A fitted model's guesses for known or invented materials.

compound, symmetry, system, theory, remark, result
In0.5625Ga0.4375As/In0.375Al0.625As0.75P0.25 on In0.375Al0.625As(001), -, -, ML-HSE06 + SOC, this method failed a lab check, valence band offset (In0.5625Ga0.4375As relative to In0.375Al0.625As0.75P0.25) 0.44 eV
amorphous Te74Mg16Zr10 oxide, -, -, ML-r2SCAN+rVV10, a learned potential made the glass, modulus of elasticity in tension 51.6 GPa
Rh(001)–Pd2Si(10−11) interface, -, -, ML-r2SCAN+rVV10, this method failed a lab check, interface separation energy 3.75 J/m2
orthorhombic ordered MgAl0.6In0.4PO5, Pnnm, -, ML-r2SCAN, -, total (electronic + ionic) dielectric constant 6.8
(2 1 0) orthorhombic YCaBiMoO6 surface, Pna21, -, ML-r2SCAN, -, IP 3.96 eV
orthorhombic Cu2CdSiTe2Se2, Fmm2, substitutional indium on the cadmium site (In_Cd), ML-r2SCAN+rVV10 with HSE06 band edges, further charges may be stable, transition level ε(0/-) measured from the VBM 1.04 eV
RbPbSbBr6, P1, -, ML-r2SCAN+rVV10, -, electron effective mass 0.95 m₀
orthorhombic Rb6Zn2PdBr13, Aem2, -, ML-r2SCAN+rVV10, -, effective hole mass 4.5 m₀